Machine-learning estimates, not calculations

cubic KF(100) on a rhombohedral Ba2NF(10-14) substrate was studied in estimated r²SCAN+rVV10, where its work of separation W_sep equals 0.38 J m⁻².
orthorhombic BiTi8O7(010) on an orthorhombic TiB(101) substrate was studied in estimated r²SCAN+rVV10, where its work of separation W_sep equals 3.33 J m⁻².
Within estimated r²SCAN+rVV10, cubic SmRh(100) on a tetragonal Gd2BiO2(101) substrate is found to have a work of separation W_sep of 2.11 J m⁻².
Within estimated r²SCAN+rVV10, I41/amd YSi2(103) on P-3m1 SrMg2Sb2(0001) (remark: this method failed a lab check: work of separation) is found to have a work of separation W_sep of 0.72 J m⁻².
Within estimated r²SCAN+rVV10, trigonal MgBr2(0001) on an orthorhombic Ag3AsS4(010) substrate is found to have a work of separation W_sep of 0.22 J m⁻².
P63/mmc C(0001) on P21/c Co2Al9(101) was studied in estimated r²SCAN+rVV10, where its work of separation W_sep equals 0.36 J m⁻².
cubic PbF2(110) on a cubic CdTe(110) substrate was studied in estimated r²SCAN+rVV10, where its work of separation W_sep equals 0.22 J m⁻².
Within estimated r²SCAN+rVV10, NiAl(110) on ZnF2(110) (rutile structure) (remark: this method failed a lab check: a work of adhesion's change between two substrates) is found to have a work of separation W_sep of 0.84 J m⁻².
monoclinic Pt3Si(110) on a cubic YMg(110) substrate was studied in estimated r²SCAN+rVV10, where its work of separation W_sep equals 3.77 J m⁻².
Within estimated r²SCAN+rVV10, hexagonal TaSi2(10-10) on a tetragonal CoF2(100) substrate (remark: this method failed a lab check: work of separation) is found to have a work of separation W_sep of 1.95 J m⁻².
Within estimated r²SCAN+rVV10, tetragonal CuAl2(110) on a trigonal CaZn2As2(0001) substrate (remark: this method failed a lab check: work of separation) is found to have a work of separation W_sep of 1.25 J m⁻².
monoclinic Ir4Si5(10-1) on a cubic Mo3Ga(111) substrate was studied in estimated r²SCAN+rVV10, where its work of separation W_sep equals 4.22 J m⁻².